Estimated by a model fitted to DFT

The vacancy-silicon pair (Vac_C–Si_i) in 4H-carborundum [P63mc] was studied in ML-estimated HSE (remark: shallow levels aren't counted), where its transition level ε(3+/2+) measured from the VBM equals 0.19 eV.
The sulfur-scandium pair (S_O–Sc_Al) in sapphire (aluminum(III) oxide) was studied in ML-estimated HSE (remark: shallow levels aren't counted), where its transition level ε(4+/2+) measured from the VBM equals 0.67 eV.